Approximate values from a learned model for known or invented materials:

monoclinic FeOSe (P2/m) / ML-r2SCAN / elastic constant (C13): 62 GPa
TlH2AsO3 (Pna21) / ML-r2SCAN / predicted least direct gap with spin-orbit coupling: 3.91 eV
monoclinic silver magnesium oxide Ag2MgO2 (C2/c), calculated at 300 K / ML-r2SCAN / frequency below which heat is carried (90%): 270 cm-1
Y8Mn6Nb3Bi2Sb9 (Cm) / ML-r2SCAN / net magnetic moment: 0.001 μB/atom
orthorhombic C3H7NO2 (P2_12_12_1) / ML-r2SCAN / strongest infrared line: 3023 cm-1
monoclinic TlAsP2S6 (P2_1) / ML-r2SCAN / vibrational free energy (50 K): 43.0 meV/atom
HfIn2Pt5 (I4/mmm) / ML-r2SCAN / density: 16.8 g/cm³
monoclinic intermetallic Cu11ZnGa4 (Cm) / ML-r2SCAN / magnetisation: 0.043 T
hexagonal aluminum iron silicide Al3Fe2Si3 (P6_3/mmc) / ML-PBEsol / volume: 13.0 Å³/atom
triclinic Sn2OS3 (P-1) / ML-r2SCAN / r2SCAN gap without the coupling: 1.53 eV
monoclinic intermetallic Co3Ni5 (P2/m) / ML-r2SCAN / rms Fermi velocity: 4.35 ×10⁵ m/s
monoclinic potassium lanthanum tungsten oxide KLaW2O8 (C2/c) / ML-r2SCAN / vibrational free energy (100 K): 63.9 meV/atom
Ca2MgFe3 (P63/mmc) / ML-r2SCAN / log moment slope with log volume: 0.55
Hf2ZrMn3Au18 (C2/m) / ML-r2SCAN / width of hyperbolic range: 0.000 eV
Sr2RhSi4 (Immm) / ML-r2SCAN / permittivity at 633 nm (ε2): 12.8
monoclinic intermetallic AgGa2Pd6 (C2/c) / ML-r2SCAN / reflectance (650 nm): 61.5 %
P21/m HfS3(001) on Fd-3m C(111) / ML-r2SCAN+rVV10 / interface dipole: -0.15 eV
monoclinic scandium tin sulfide Sc5SnS5 (C2/m) / ML-r2SCAN / volume: 20.9 Å³/atom
tetragonal intermetallic ScZrTiZn (P4mm) / ML-r2SCAN / mean sound speed: 3.24 km/s
tetragonal intermetallic BaPt2SnZn (P-4m2) / ML-r2SCAN / Debye temperature: 158 K
Na2CaMgF6 (P4/mcc) / ML-DD-r2SCANH with spin-orbit coupling / excess of the least direct gap over the band gap by DD-r2SCANH: 0.006 eV
monoclinic intermetallic ZrRh3Zn (C2/m) / ML-r2SCAN / resistivity times mean free path along best axis: 13.7 ×10⁻¹⁶ Ω m²
monoclinic LiV2(AsO4)3 (P2_1/c) / ML-r2SCAN+U shifted to the HSE06 gap / predicted onset above band gap: 0.076 eV
orthorhombic strontium lead sulfide Sr3PbS4 (Pmn2_1) / ML-r2SCAN and r2SCAN+rVV10 / highest polar longitudinal frequency: 278 cm-1
trigonal BiNiIO6 (P312) / ML-r2SCAN / electron mass (in the ab plane): 0.82 m_e
rhombohedral MgGeO3 (R-3), substitutional C on the O site (C_{O}), in the growth limit that most favours this defect / ML-r2SCAN with HSE06 band edges (remark: further charges may be stable) / formation energy with Fermi level at valence band top (charge -1): 9.51 eV
trigonal calcium indium selenide Ca2In2Se5 (P-3m1) / ML-r2SCAN+rVV10 / predicted gap slope with log volume: -1.91 eV
hexagonal lutetium zirconium arsenide LuZr2As3 (P6_3/mmc) / ML-r2SCAN / unscreened plasma energy of free electrons: 2.95 eV
tetragonal Ba2TlO3F (P4/nmm) / ML-r2SCAN / strongest infrared line's intensity: 1141 km/mol
tetragonal gallium vanadium oxide Ga2VO6 (P-42_1m) / ML-r2SCAN / size of the spin polarisation at Fermi level: 97.8 %
Ca3YIn4 (P4/mmm) / ML-r2SCAN / absorption of a small sphere in water (400 to 700 nm): 19.5 μm²/μm³
monoclinic Na2AsS3 (C2/m) / ML-r2SCAN + SOC / conduction spin splitting coefficient α: 0.0000 eV Å